A fitted model's guesses (not simulated directly)

Compound	Space group	Case	Functional	Remark	Result
Si0.125Ge0.875/Si0.9375Ge0.0625 on Ge(001)	-	-	ML-HSE06 + spin-orbit coupling	this method failed a lab check	hole barrier from Si₀.₁₂₅Ge₀.₈₇₅ into Si₀.₉₃₇₅Ge₀.₀₆₂₅ 0.40 eV
Ti(0001) on TiO2-ended SrTiO3(001) (cubic perovskite structure)	-	-	ML-r2SCAN+rVV10 with HSE06 band edges	-	ΦBn -0.01 eV
GeS monolayer in contact with Sb(0001)	-	-	ML-r2SCAN+rVV10 with HSE06 band edges	this method failed a lab check	ΦBn 1.16 eV
monoclinic MgCaBaP₂	C2/m	-	ML-HSE06 with spin-orbit coupling where it matters, averaged at 300 K, over all directions	-	average effective mass of holes with the HSE06 hybrid functional 0.83 m0
In₂O₃–SnO₂–MgO glass (38.9 mol% In₂O₃, 38.9 mol% SnO₂, 22.2 mol% MgO)	-	-	ML-r2SCAN+rVV10	a learned potential made the glass	formation energy per atom -1.91 eV per atom
ZnS0.0625Se0.9375/In0.625Al0.1875Ga0.1875P on GaAs(001)	-	-	ML-HSE06 + spin-orbit coupling	this method failed a lab check	electron barrier from ZnS₀.₀₆₂₅Se₀.₉₃₇₅ into In₀.₆₂₅Al₀.₁₈₇₅Ga₀.₁₈₇₅P 0.07 eV
monoclinic Zn₃Cs₂GeP₄	Cm	-	ML-r2SCAN+rVV10	-	shear modulus G 27.5 GPa
Si₀.₇₆Al₀.₂₄O₀.₉₄N₀.₆₃ glass	-	-	ML-HSE06	a learned potential made the glass	estimated electronic band gap taking tail states into account 4.62 eV
cubic Mg₅Sc₃	Im3̄m	(110) facet	an ML model of the study of adsorption in HSE06+D4 (starting from r2SCAN's structures)	-	energy change on sulfur adsorption using the HSE06 hybrid functional with Grimme's D4 dispersion -3.66 eV
Ni(001) bonded to ZnF₂(110)	-	-	ML-r2SCAN+rVV10 with HSE06 band edges	-	ΦBn 1.71 eV
LiFeF3	R-3c	-	ML-r2SCAN+U and HSE06	-	static dielectric constant κ 8.1
hexagonal GaCaDy	P6̄2m	-	ML-r2SCAN	-	electrical resistivity at 300 K 86 uOhm cm
monoclinic V₅Ni₂O₁₅	P2/c	-	ML-r2SCAN+U	without LO-TO splitting	highest Γ-point phonon frequency 987 cm^-1
monoclinic Ru₂Mg₃Ca₃O₁₀	P2₁	-	ML-r2SCAN	without LO-TO splitting	highest Γ-point phonon frequency 696 cm^-1
Pt₃Sn/AlAs(110) metal-semiconductor junction	-	-	ML-r2SCAN	-	interface energy E_int -0.04 J m⁻²
La₂O₃–SiO₂–Bi₂O₃ glass (68.1 mol% La₂O₃, 23 mol% SiO₂, 8.8 mol% Bi₂O₃)	-	-	ML-r2SCAN+rVV10	a learned potential made the glass	E 73 GPa
monoclinic BiAgGe₂Se₄	Cm	-	ML-r2SCAN	-	ΔHf -0.22 eV per atom
H27C23Br6N9	Amm2	-	ML-r2SCAN	-	shear modulus G 5.5 GPa
triclinic Cr₂InAlS₆	P1	at 300 K	ML-r2SCAN+U	-	isotope-pure lattice thermal conductivity (LTC) 5.6 W/mK
tetragonal Ca₂MgAsBr₃	P4/mmm	-	ML-r2SCAN+rVV10	-	CBM effective mass 0.42 m0
BeF2	Cmcm	(021) surface	ML-r2SCAN+rVV10	-	VBM depth below vacuum 10.11 eV
orthorhombic InTlAl₇Sc₇N₁₆	Pbca	-	ML-r2SCAN+rVV10	-	isotope-pure κph at T = 300 K, averaged over directions (BTE, r2SCAN) 10.2 W/mK
HfGa₂/Si(110) metal-semiconductor junction, with interfacial As	-	-	ML-r2SCAN with HSE06 band edges	this method failed a lab check	ΦBn 0.25 eV
rhombohedral Tl₂Hf₈C₇	R3̄m	neutral V_{Hf} defect, Hf-rich	ML-r2SCAN	-	E_f 4.98 eV